{"compound": "orthorhombic TlH₂AsO₃", "space_group": "Pna2₁, orthorhombic", "method": "ML-r2SCAN meta-GGA", "reflectance below the gap": 0.084}
{"compound": "SrTa4NiGe2", "space_group": "P3m1", "method": "ML-r2SCAN meta-GGA", "interband ε2 (1.25 eV)": 24.0}